Surrogate-model predictions

When tetragonal CoPt(101) deposited on cubic ScRh3(111) is calculated with estimated r²SCAN+rVV10, the W_sep is 4.36 J/m².

We ran estimated r²SCAN+rVV10 on cubic Sc3InN(100) deposited on cubic Cr3Si(100) and found that its W_sep is 4.22 J/m².

When cubic NdHg(111) deposited on cubic SrPd2(111) is calculated with estimated r²SCAN+rVV10, the W_sep is 2.39 J/m².

When Cmcm Fe3Al2Si4(021) on P42/mnm ZnF2(110) is calculated with estimated r²SCAN+rVV10 (remark: this method failed a lab check: work of separation), the W_sep is 1.17 J/m².

When hexagonal VB2(10-11) deposited on hexagonal Be(10-10) is calculated with estimated r²SCAN+rVV10, the W_sep is 3.1 J/m².

We ran estimated r²SCAN+rVV10 on Fm-3m TaC(100) on P63/mmc Co(10-10) and found that its W_sep is 2.76 J/m².

When P3121 IrGe4(0001) on P6/mmm LaCu2(0001) is calculated with estimated r²SCAN+rVV10, the W_sep is 2.41 J/m².

When the bismite-structured Bi2O3(−101)/W(110) interface is calculated with estimated r²SCAN+rVV10 (remark: this method failed a lab check: a work of adhesion's change between two substrates), the W_sep is 2.14 J/m².

When monoclinic MoO2(100) deposited on cubic VIr3(111) is calculated with estimated r²SCAN+rVV10, the W_sep is 2.77 J/m².

When the SrO-terminated cubic perovskite-structured SrTiO3(001)/Zr(0001) interface is calculated with estimated r²SCAN+rVV10 (remark: this method failed a lab check: a work of adhesion's change between two substrates), the W_sep is 1.69 J/m².

When Im-3m Mo(110) on P-3m1 La2O2S(01-11) is calculated with estimated r²SCAN+rVV10 (remark: this method failed a lab check: work of separation), the W_sep is 1.43 J/m².

We ran estimated r²SCAN+rVV10 on tetragonal PaAs2(001) deposited on trigonal ZrTe2(0001) and found that its W_sep is 0.44 J/m².

We ran estimated r²SCAN+rVV10 on cubic CoAl(100) deposited on cubic LaS(100) and found that its W_sep is 3.17 J/m².

When cubic Ti3AlC(110) deposited on rhombohedral RbHoS2(10-14) is calculated with estimated r²SCAN+rVV10 (remark: this method failed a lab check: work of separation), the W_sep is 1.88 J/m².

We ran estimated r²SCAN+rVV10 on cubic NbO(100) deposited on triclinic Nb2Se9(001) (remark: this method failed a lab check: work of separation) and found that its W_sep is 2.67 J/m².

We ran estimated r²SCAN+rVV10 on cubic Mo3Ga(100) deposited on hexagonal YGa2(0001) and found that its W_sep is 3.38 J/m².